The following values are all machine-learning estimates of the named functional's results, rather than calculations or measurements. Some random noise has been added.

Q: What is the ML-predicted hybrid DFT (HSE06) association energy (positive if bound) for neutral defects for a vacancy of Al next to Ga on Al's site in rhombohedral LaAlO3 (R-3c)? A: 0.05 eV.
Density functional theory with ML-predicted hybrid DFT (HSE06) puts the binding energy (positive if they attract) (between neutral defects) for interstitial Ni next to interstitial S in rutile TiO2 (P42/mnm) at 1.4 eV.
Note that the ML-predicted hybrid DFT (HSE06) association energy for neutral pair from neutral constituents (> 0 is attractive) for the barium–nickel complex (Ba$_\text{Al}$–Ni$_\text{i}$) in rhombohedral LaAlO$_3$ (R-3c, #167) is 4.5 eV.
For the binding energy (neutral pair from neutral constituents, energy released on pairing) of interstitial Nb next to interstitial Zn in α-Al2O3 (R-3c), ML-predicted hybrid DFT (HSE06) yields -0.3 eV.
Result for the zirconium adatom adjacent to one zirconium atom in place of a host Mo atom in single-layer MoS2 (remark: all defects neutral), ML-predicted hybrid DFT (HSE06) level, pairwise binding energy: about 1.1 eV.
The short answer is that the ML-predicted hybrid DFT (HSE06) binding energy (positive if they attract) (between neutral defects) for the V_{Ti}–Mo_{Sr} pair in tetragonal SrTiO₃ is about 6.1 eV.
The ML-predicted hybrid DFT (HSE06) number for the pair binding energy (energy released on pairing) for neutral pair from neutral constituents of vanadium on Al's site next to interstitial W in α-Al2O3 (R-3c) is about 3.4 eV.
The predicted binding energy Eb (> 0 is attractive) for neutral defects for Li at an interstitial site next to Li at an interstitial site in θ-aluminum(III) oxide (C2/m), using ML-predicted hybrid DFT (HSE06), is 0.6 eV.
Within the ML-predicted hybrid DFT (HSE06) approximation, the binding energy (positive = bound) for neutral pair from neutral constituents for Cl on O's site next to Pd on Zr's site in monoclinic ZrO2 (P21/c) takes the value 5.4 eV.
Going by ML-predicted hybrid DFT (HSE06), the pairing energy (neutral defects, positive if bound) for a pair made of a Ru atom occupying a Ga lattice site and a C atom occupying a P lattice site (Ru_Ga–C_P) in zinc blende GaP (#216) should be -0.13 eV.
Estimated binding energy (positive if bound) for neutral defects for a pair made of a Pd-for-Zn substitution and a F interstitial defect ($\mathrm{Pd_{Zn}}$–$\mathrm{F_{i}}$) in cubic zinc sulphide (ML-predicted hybrid DFT (HSE06)): about 3.20 eV.
The value we adopt for the ML-predicted hybrid DFT (HSE06) binding energy (positive if they attract) (between neutral defects) of the complex formed by an Ag dopant on an Y site and N at an interstitial site in cubic Y$_{2}$O$_{3}$ is 1.7 eV.
